Surrogate-model predictions for possibly hypothetical materials:

ML-r²SCAN+rVV10 gives CaLaHfB3N6 (P-1) an effective hole mass of 1.4 m0.
ML-r2SCAN predicts that triclinic RbBa₈Nb₇O₂₆ (P1̄) has an effective hole mass of 7 m0.
ML-r²SCAN+rVV10 gives trigonal Cd₂Pt(NH₃)₂(CN)₆ (P3̄m1) an effective hole mass of 2.2 m0.
ML-r2SCAN gives triclinic NaCaInF₆ (P1̄) an effective hole mass of 16 m0.
ML-r2SCAN predicts that monoclinic As₇TeO₂₀ (C2) has an effective hole mass of 7 m0.
ML-r²SCAN+rVV10 predicts that monoclinic ordered K₀.₅Cs₁.₅I₃ (P2₁/c) has an effective hole mass of 8 m0.
ML-r2SCAN predicts that NaNdO2 (I41/amd) has an effective hole mass of 1.4 m0.
ML-r2SCAN gives rhombohedral CaAl₂TiO₆ (R3) an effective hole mass of 4 m0.